Wherever a method is named below, the value is a machine-learned estimate of what it would give, not a calculation or measurement. Some random noise has been added.

For an interstitial Sc atom next to a substitutional S impurity at the Te site ($\mathrm{Sc_{i}}$–$\mathrm{S_{Te}}$) in zinc-blende cadmium telluride (#216), we find the ML-estimated HSE06 binding energy E$_b$ for neutral pair from neutral constituents (positive if bound) to be 0.6 eV.
In ML-estimated HSE06, the defect-pair binding energy associated with the product of an extra Hf atom on the monolayer falling into a single Mo vacancy in 1L MoTe2 (remark: all defects neutral) is about 4.2 eV.
System: the In (101)/CoSi2 (110) stack with 0.50 ML of Cl between the layers (remark: not checked against measurements); functional: ML-estimated r2SCAN; relaxed work of separation (cost per unit area of detaching the film, with the impurity on the more favourable face): about 0.7 J/m2.
For an interstitial Cl atom placed at the Al-on-Si (110) interface (remark: an idealized interface), the interface segregation energy (lowest-energy interface site minus semiconductor bulk site) at the ML-estimated r2SCAN level of theory is -3.8 eV.
For the relaxed separation energy per unit area for the V (110)/Hf-terminated SrHfO3 (101) stack with Cl at 6.0 atoms per nm² between the layers (remark: this method failed a lab check: a work of adhesion's change between two substrates), the ML-estimated r2SCAN+rVV10 value is 0.4 J/m2.
Within ML-estimated HSE06, the binding energy (positive = bound) for neutral pair from neutral constituents for an oxygen monovacancy paired with interstitial scandium (V_O–Sc_i) in B4 ZnO comes to 1.1 eV.
The Eb for neutral pair from neutral constituents (energy released on pairing) that ML-estimated HSE06 assigns to C on N's site next to interstitial Fe in wurtzite AlN (P63mc) is 5.1 eV.
